ML-DFT (r2SCAN) gives ZnCuRhTi(001) surface (I-4m2, No. 119) a r²SCAN ΔE<sub>ads</sub>(O) of -1.30 eV.

ML-DFT (r2SCAN) predicts that In<sub>3</sub>AcN<sub>4</sub>(11-20) surface (P6<sub>3</sub>mc, No. 186) has a VBM depth below vacuum of 4.10 eV.

ML-HSE06 on a learned potential's paths predicts that Ge migration by the interstitial mechanism in GeSiON2 (Cm) (charge: 1, path: the easiest) has a migration energy ΔE<sub>m</sub> of 1.07 eV.

ML-r2SCAN+D4 predicts that SiNbTe<sub>3</sub> (P3m1, No. 156) has a G-modulus of 19.1 GPa.